These calculated values have been blurred a little, so none is exact

Compound & Symmetry & System & Method & Remark & Result \\
\hline
HfZrO4 & Pc & F on O's site next to Ti on Hf's site, an ordered alloy & approximate HSE06 & - & ε(+2/+1) referenced to the valence band edge 0.46 eV \\
zinc-blende GaSb & F-43m & H_i interstitial & approximate HSE06 & the host may rearrange around H_i(-1) & location of ε(+1/-1) above the valence band edge 0.58 eV \\
α-Al2O3 & - & Ca in place of one Al atom next to N at an O site & approximate HSE06 & the host may rearrange around Ca_Al–N_O(+2) & position of the +2/0 level above the VBM 2.12 eV \\
monoclinic HfO2 & - & Y_Hf-Li_i pair & approximate HSE06 & - & ε(+1/0) referenced to the valence band edge 0.08 eV \\
rock-salt MgO & - & first-neighbour pair formed by the V_Mg defect and substitutional N on the O site & approximate HSE06 & N_O–v_Mg(+3) can rearrange into a lower defect; N_O–v_Mg can rearrange into a lower defect & +3/+1 level, VBM-referenced 0.83 eV \\
tetragonal SrTiO3 & - & H interstitial beside Mg on the Ti site & approximate HSE06 & sensitive to the host's soft mode; the perfect host can distort, which the reference lacks; the host may rearrange around Mg_Ti–H_i(+1) & thermodynamic +1/-1 level above the valence band 0.79 eV \\
α-quartz SiO2 & - & nearest-neighbour configuration of the As-on-Si substitution and P occupying one Si site & approximate HSE06 & the host may rearrange around As_Si–P_Si(0); the host may rearrange around As_Si–P_Si(-2) & transition level above valence band (0/-2) 7.04 eV \\
wurtzite GaN & - & nearest-neighbor pair of a Ga vacancy and Al in place of one Ga atom & approximate HSE06 & - & position of the -1/-2 level above the VBM 1.39 eV \\
2H-WSe2 & P63/mmc & missing Se atom & approximate HSE06 & - & 0/-1 level, VBM-referenced 1.88 eV \\
wurtzite AlN & - & Ge occupying one Al site and a single Hf atom replacing Al side by side & approximate HSE06 & - & transition level for +2/0 relative to the VBM 4.24 eV \\
monoclinic ZrO2 & - & first-neighbour pair formed by a single Cl atom replacing O and the Ta-on-Zr substitution & approximate HSE06 & - & position of the +1/0 level above the VBM 4.33 eV \\
cubic diamond (C) & - & Al_C-B_C pair & approximate HSE06 & - & location of ε(+1/0) above the valence band edge 0.28 eV \\
silicon & - & Pt on the Si sublattice and substitutional S on the Si site side by side & approximate HSE06 & - & 0/-2 thermodynamic level (from VBM) 1.21 eV \\
beta-Ga2O3 & C2/m & Li occupying one Ga site immediately neighbouring one F atom in place of a host O atom & approximate HSE06 & - & E(+2/+1) − E_VBM 0.03 eV \\
h-BN & P63/mmc & one H atom in an interstitial position as a nearest neighbour of the O_N substitutional defect & approximate HSE06 & - & +1/0 thermodynamic level (from VBM) 0.64 eV \\
beta-Si3N4 & - & single Ge atom replacing Si as a nearest neighbour of Mg substituting for Si & approximate HSE06 & Ge_Si–Mg_Si(-2) is lower with its parts further apart & -1/-2 level relative to the VBM 1.75 eV \\
4H-SiC & - & extra, interstitial N atom next to an O atom at an interstitial site & approximate HSE06 & N_i–O_i can rearrange into a lower defect; the host may rearrange around N_i–O_i(+1) & +2/+1 ionization level above the VBM 0.88 eV \\